Surrogate-model predictions

1. 4H-SiC (P63mc), Mg-on-Si substitution immediately neighbouring B occupying one C site: ML-estimated HSE06 (remark: shallow levels aren't counted) ε(-2/-3) measured down from the conduction band edge 0.16 eV
2. monoclinic HfO2, P substituting for O paired with a N atom at an interstitial site: ML-estimated HSE06 association energy for P_O(-1) + N_i(-1) → P_O–N_i(-2) 0.26 eV
3. wurtzite GaN (P63mc), nearest-neighbor pair of substitutional P on the Ga sublattice and substitutional F on the N sublattice: ML-predicted HSE06 binding energy (Fermi level at mid-gap) -1.08 eV
4. silicon, N_Si-Pd_Si pair: ML-predicted HSE06 (remark: shallow levels aren't counted) 0/-1 ionization level above the VBM 0.62 eV
5. monoclinic ZrO2, Ba_Zr substitutional defect next to the Ca-on-Zr substitution: estimated HSE06 (remark: shallow levels aren't counted) thermodynamic +1/0 level above the valence band 0.68 eV
6. cuprite Cu2O, fluorine interstitial beside an oxygen vacancy: estimated HSE06 binding energy with the Fermi level at the conduction band's bottom 0.61 eV
7. Al2O3 (R-3c), mobile interstitial W, q = 0, corundum: ML-estimated r2SCAN migration barrier 2.6 eV
8. zinc-blende ZnTe, 0 state of substitutional Zr on the Zn sublattice diffusing with a Zn vacancy: ML-predicted r2SCAN kinetic barrier to long-range diffusion 1.46 eV
9. Ga2O3 (C2/m), N atom at an interstitial site, q = -1, β-phase: ML-r2SCAN migration barrier 1.31 eV
10. C (Fd-3m), -1 state of Ga_C + V_C complex, diamond-cubic: ML-r2SCAN rate-limiting migration barrier 8.92 eV
11. bixbyite Y2O3, 1NN complex of Ag substituting for Y with the Fe_i defect: estimated HSE06 binding energy associated with Ag_Y(0) + Fe_i(+3) → Ag_Y–Fe_i(+3) 0.89 eV
12. α-quartz SiO2 (P3221), K interstitial paired with substitutional Sb on the Si site at nearest-neighbour distance: ML-estimated HSE06 binding energy evaluated at the conduction band's bottom 0.82 eV
13. zinc-blende GaAs, F substituting for As directly beside substitutional C on the As site: surrogate HSE06 (remark: shallow levels aren't counted) E(0/-1) − E_VBM 0.96 eV
14. rutile GeO2, nearest-neighbour pair of substitutional C on the O site and a single Ge vacancy: surrogate HSE06 (remark: shallow levels aren't counted) -2/-4 ionization level above the VBM 3.65 eV
15. zinc-blende SiGe, nearest-neighbor pair of Bi in place of one Ge atom and a B atom occupying a Si site, an ordered alloy: ML-estimated HSE06 binding energy (positive if they attract) (Fermi level at mid-gap) 0.56 eV
16. wurtzite ZnO, interstitial Nb atoms, q = +5: surrogate HSE06 migration enthalpy 1.64 eV